Surrogate-model predictions

The W_Ti-B_Ti associate in rutile titania (space group P4₂/mnm) was studied in ML-predicted HSE06 (remark: shallow levels aren't counted), where its trap level Et − Ev (-/2-) equals 3.37 eV.
Within estimated HSE06, the Coᵢ-Ba_Hf associate in monoclinic hafnium dioxide (remark: shallow levels aren't counted) is found to have a trap level Et − Ev (+/0) of 1.85 eV.